Surrogate-model predictions

Compound, Symmetry, System, Method, Remark, Result
4H-SiC, -, Al on C's site next to Zn on Si's site, ML-predicted HSE06, -, fixed-charge binding energy for Al_C(+2) + Zn_Si(0) → Al_C–Zn_Si(+2) 2.46 eV
HfO2, Pca21, first-neighbour pair formed by Ti at a site normally held by Hf and Lu at a site normally held by Hf, surrogate HSE06, -, binding energy (Fermi level at the conduction band's bottom) -0.26 eV
α-Al2O3, R-3c, complex of Cl replacing an O atom and interstitial F, estimated HSE06, shallow levels aren't counted, +1/0 ionization level above the VBM 1.4 eV
α-quartz SiO2, -, Zn occupying one Si site in the first coordination shell of a vacancy on the O sublattice, surrogate HSE06, shallow levels aren't counted, ε(+1/0) − E_V 1.65 eV
zinc-blende SiGe, -, "nearest-neighbor pair of an In_Ge substitution and As at a Ge site, an ordered alloy", estimated HSE06, -, pair binding energy at total charge 0 0.36 eV
In2O3, Ia-3, "interstitial Sn atom carrying total charge +2, bixbyite", surrogate r2SCAN, -, activation energy for migration 1.38 eV
diamond cubic Si, -, substitutional Te on the Si site as a nearest neighbour of one Cu atom in an interstitial position, estimated HSE06, -, binding energy (attraction positive) for Te_Si(0) + Cu_i(0) → Te_Si–Cu_i(0) 0.61 eV
rutile SnO2, -, S on O's site next to S on O's site, estimated HSE06, -, binding energy of the neutral pair 0.29 eV
zinc-blende ZnSe, -, 1NN complex of O at a site normally held by Se with one Si atom in place of a host Zn atom, surrogate HSE06, -, Fermi-level-dependent binding energy at the conduction band's bottom 0.71 eV
"Hf0.5Zr0.5O2 in hafnia's polar orthorhombic form, with Hf and Zr in alternate (001) planes", -, F on O's site next to Si on Hf's site, estimated HSE06, -, binding energy (Fermi level at mid-gap) 0.54 eV
zinc-blende BAs, -, Li on B's site next to interstitial Ni, estimated HSE06, shallow levels aren't counted, transition level for -1/-2 relative to the VBM 1.05 eV
monoclinic ZrO2, -, C on Zr's site next to Cl on O's site, surrogate HSE06, shallow levels aren't counted, -3/-4 thermodynamic level (from VBM) 5.09 eV
CaF2, Fm-3m, interstitial Mn atom adjacent to In occupying one Ca site, ML-estimated HSE06, -, binding energy (positive if they attract) (In_Ca(+1) + Mn_i(0) → In_Ca–Mn_i(+1)) 0.6 eV
wurtzite GaN, -, nearest-neighbour configuration of Hf at a site normally held by Ga and Sn substituting for Ga, ML-estimated HSE06, -, fixed-charge binding energy (q = +1) -0.33 eV
zinc-blende GaSb, -, P_Sb-Be_i pair, ML-HSE06, shallow levels aren't counted, (+2/0) level measured from the valence band maximum 0.25 eV
rocksalt titanium carbide, "Fm-3m, #225", vacancy-mediated vanadium diffusion on the Ti sublattice, ML-estimated DFT (r2SCAN), -, migration barrier 5.13 eV